Compound & Space group & Case & Functional & Remark & Result \\
\hline
Sr6Al7V2Fe2Re2O27 & P3m1 & (0001) surface & ML-r2SCAN & - & r²SCAN ΔE_ads(N) 0.28 eV \\
LiSnAlS4(20-1) slab & P21 & from the bulk band edges & ML-HSE06 & - & ionization energy 7.26 eV \\
BaGeO3 (001) [P212121]/K2PdCl4 (201) [P4/mmm] heterostructure & - & - & ML-r2SCAN+rVV10 with HSE06 band edges & - & valence-band offset (BaGeO3 minus K2PdCl4) 0.02 eV \\
molybdenum containing dissolved vanadium at 550 kelvin & - & - & ML-r2SCAN & - & Gibbs free energy of grain boundary segregation -0.02 eV \\
MgAg5Sb(104) slab & P4/mmm & - & ML-r2SCAN & - & E_surf 0.71 J/m2 \\
crystalline Ta3HfN4 electrode on a-SiO2 & - & - & ML-r2SCAN & a learned potential made the glass; this method failed a lab check & EWF 4.65 eV \\
Rh5Pt4 & I4/mmm & - & ML-r2SCAN & - & compression modulus 273 GPa \\
single-layer α-In2Se3 (tetrahedral In down) in contact with Mg (10-10) & - & - & ML-r2SCAN+rVV10 with HSE06 band edges & this method failed a lab check & Schottky barrier to the conduction band 0.01 eV \\
cubic Laves phase ZrNi2 & - & Ni–Zr exchange defect, charge: 0 & ML-r2SCAN & - & energy required to interchange two atoms on nearby lattice sites 1.23 eV \\
CuGe2O5 & P-1 & O_i & ML-r2SCAN with HSE06 band edges & further charges may be stable & transition level ε(+1/0) measured from the VBM 1.11 eV \\
Ca2SnGeO4 & Cm & - & ML-r2SCAN & - & predicted electronic band gap 1.37 eV \\
CaSe (100) [Fm-3m]/TiO2 (101) [I41/amd] heterostructure & - & - & ML-r2SCAN+rVV10 with HSE06 band edges & - & valence-band offset (CaSe minus TiO2) 2.94 eV \\